1. Sr3BiNbO8 [R3m]: ML-DFT-r2SCAN E_form -2.59 eV/atom
2. SbAl2 [No. 227]: ML-DFT-r2SCAN plasma frequency ωp 6.83 eV
3. CdSc4Hf(PO4)6 [No. 5]: ML-DFT-r2SCAN modulus of elasticity in shear 59 GPa
4. MgTi3VFe3B17 [I4/mmm], Fe and B on each other's sites, charge: 0: ML-DFT-r2SCAN ΔE for site exchange of a nearby atom pair 2.71 eV
5. YGe3N5 [No. 198]: ML-DFT-HSE06 high-frequency relative permittivity 5.25
6. Cd3Ti2O5F4(100) slab [No. 139], from the bulk band edges: ML-DFT-r2SCAN VBM depth below vacuum 6.59 eV
7. Ta10Nb3Sn6BiIr5(110) slab [No. 2]: ML-DFT-r2SCAN work function φ 4.24 eV
8. LaNi4Sb [No. 65]: ML-DFT-HSE06 estimated electronic band gap 0.00 eV